Estimated by a model fitted to DFT

Crystal & Theory & Remark & W$_{sep}$ [J/m²] \\
\hline
orthorhombic GeSe (100) with an orthorhombic TaB (010) overlayer & ML-predicted r2SCAN+rVV10 & this method failed a lab check: work of separation & 3 \\
Ag(111) on LaB6(111) (calcium hexaboride structure) & ML-predicted r2SCAN+rVV10 & this method has passed no lab check, and failed one on pairs that react & 1.3 \\
Pm-3m LaPb3(111) on P63/mmc PdTe(0001) & ML-predicted r2SCAN+rVV10 & - & 1.8 \\
rhombohedral RbNdSe$_2$ (10$\bar{1}$4) with a cubic CuI (110) overlayer & ML-predicted r2SCAN+rVV10 & - & 0.4 \\